Machine-learning estimates, not calculations

Task: estimate the estimated r²SCAN+rVV10 result for the Pd2Si (10-10)/BaHI (001) interface (remark: this method failed a lab check: work of separation).
Answer: work of separation 0.59 J/m²

Task: estimate the estimated r²SCAN+rVV10 result for the Pd3B (110)/Ni2Si (001) interface.
Answer: work of separation 3.53 J/m²

Task: estimate the estimated r²SCAN+rVV10 result for the Rb2Se (110)/CdF2 (110) interface.
Answer: work of separation 1.05 J/m²

Task: estimate the estimated r²SCAN+rVV10 result for the CoGa (110)/ScNi2 (111) interface.
Answer: work of separation 3.95 J/m²

Task: estimate the estimated r²SCAN+rVV10 result for the tetragonal MoO2 (101)/KNdS2 (10-14) interface (remark: this method failed a lab check: work of separation).
Answer: work of separation 0.96 J/m²

Q: What does estimated r²SCAN+rVV10 give for the PtS2 (0001)/rhombohedral GeTe (11-20) interface?
A: The work of separation is 0.34 J/m².

Task: estimate the estimated r²SCAN+rVV10 result for the Ni2In3 (10-10)/NbBO4 (110) interface (remark: this method failed a lab check: work of separation).
Answer: work of separation 1.13 J/m²

Task: estimate the estimated r²SCAN+rVV10 result for the AlInN2 (100) [wurtzite (11-20)]/GdScO3 (001) interface.
Answer: work of separation 2.75 J/m²

Q: What does estimated r²SCAN+rVV10 give for the B6P (10-11)/MnO2 (100) interface?
A: The work of separation is 3.27 J/m².

Q: What does estimated r²SCAN+rVV10 give for the CaCrO4 (100)/RbDyS2 (0001) interface?
A: The work of separation is 0.35 J/m².

Task: estimate the estimated r²SCAN+rVV10 result for P42/mnm IrO2(100) on R3m MoS2(0001) (remark: this method failed a lab check: work of separation).
Answer: work of separation 0.43 J/m²

Task: estimate the estimated r²SCAN+rVV10 result for a film of Pt3Sn (111) on ScN (001) (remark: this method failed its lab check).
Answer: work of separation 1.55 J/m²

Task: estimate the estimated r²SCAN+rVV10 result for the InGaAs2 (001) [zincblende (100)]/CuBr (110) interface.
Answer: work of separation 0.54 J/m²

Task: estimate the estimated r²SCAN+rVV10 result for Fm-3m ScS(100) on Fm-3m ScSb(100).
Answer: work of separation 0.62 J/m²

Q: What does estimated r²SCAN+rVV10 give for a film of Zr (0001) on polar orthorhombic hafnia-type HfO2 (110) (remark: this method failed a lab check: a work of adhesion's change between two substrates)?
A: The work of separation is 2.43 J/m².

Q: What does estimated r²SCAN+rVV10 give for the Ti2GaC (0001)/Ta (111) interface?
A: The work of separation is 4.05 J/m².

Q: What does estimated r²SCAN+rVV10 give for the HgPo (100)/TiRu (110) interface?
A: The work of separation is 2.53 J/m².

Q: What does estimated r²SCAN+rVV10 give for the YCo5 (0001)/HfSiS (001) interface?
A: The work of separation is 1.98 J/m².

Task: estimate the estimated r²SCAN+rVV10 result for I4/mcm Ta5Si3(101) on C2/c Ta6S(001).
Answer: work of separation 4.8 J/m²

Task: estimate the estimated r²SCAN+rVV10 result for the SnSe2 (0001)/trigonal La2O3 (0001) interface.
Answer: work of separation 0.51 J/m²

Q: What does estimated r²SCAN+rVV10 give for Fd-3m PrPt2(110) on I-42d CuInS2(110) (remark: this method failed a lab check: work of separation)?
A: The work of separation is 1.91 J/m².

Task: estimate the estimated r²SCAN+rVV10 result for the SnO (001)/CaF2 (110) interface.
Answer: work of separation 0.27 J/m²

Q: What does estimated r²SCAN+rVV10 give for the cubic ZnS (100)/CuBSe2 (101) interface?
A: The work of separation is 1.08 J/m².

Q: What does estimated r²SCAN+rVV10 give for P63/mmc Ti2InN(0001) on Cmmm Ta5B6(010)?
A: The work of separation is 5.91 J/m².

Task: estimate the estimated r²SCAN+rVV10 result for P6/mmm YGa2(10-11) on Pnma PdGe(101).
Answer: work of separation 2.23 J/m²

Task: estimate the estimated r²SCAN+rVV10 result for the Nb3Pt (110)/LiZn (110) interface.
Answer: work of separation 3.07 J/m²

Q: What does estimated r²SCAN+rVV10 give for the Zr5Si3 (0001)/ZrGe (001) interface?
A: The work of separation is 3.11 J/m².

Q: What does estimated r²SCAN+rVV10 give for a film of Co (0001) on Sc-terminated ScB2 (0001) (remark: this method has passed no lab check, and failed one on pairs that react)?
A: The work of separation is 4.04 J/m².

Task: estimate the estimated r²SCAN+rVV10 result for the HoMg (100)/Cu (111) interface.
Answer: work of separation 2.88 J/m²

Task: estimate the estimated r²SCAN+rVV10 result for the LaCd (110)/LaNi2 (100) interface.
Answer: work of separation 2.2 J/m²

Task: estimate the estimated r²SCAN+rVV10 result for the PbTe (110)/Cu2ZnGeS4 (110) interface.
Answer: work of separation 0.48 J/m²

Q: What does estimated r²SCAN+rVV10 give for the Pd7Se4 (100)/TmMg (100) interface?
A: The work of separation is 4.01 J/m².